Surrogate-model predictions

[ML-predicted r²SCAN+rVV10] orthorhombic BaBr₂ (001)/rhombohedral Ga₂O₃ (0001) interface: interface separation energy = 1 J/m^2
[ML-predicted r²SCAN+rVV10] tetragonal Zr₉S₂ (001)/cubic MgPd (100) interface: interface separation energy = 3.9 J/m^2
[ML-predicted r²SCAN+rVV10] P63/mmc SrCuAs(10-10) on R-3m NaRhO2(10-14): interface separation energy = 0.8 J/m^2
[ML-predicted r²SCAN+rVV10] Fm-3m Co2FeAl(111) on P63/mmc Sm(0001): interface separation energy = 3.7 J/m^2
[ML-predicted r²SCAN+rVV10] cubic ThTe (110)/hexagonal LaCu₂ (101̄0) interface: interface separation energy = 2.1 J/m^2
[ML-predicted r²SCAN+rVV10] tetragonal InBi (001)/tetragonal HgCdTe₂ (100) [zincblende (110)] interface (remark: this method failed a lab check: work of separation): interface separation energy = 0.3 J/m^2
[ML-predicted r²SCAN+rVV10] tetragonal Nb₂₁S₈ (110)/cubic Ta (110) interface: interface separation energy = 4.3 J/m^2
[ML-predicted r²SCAN+rVV10] Cmcm HfGe2(010) on I4/m Zr5Te4(110): interface separation energy = 1.6 J/m^2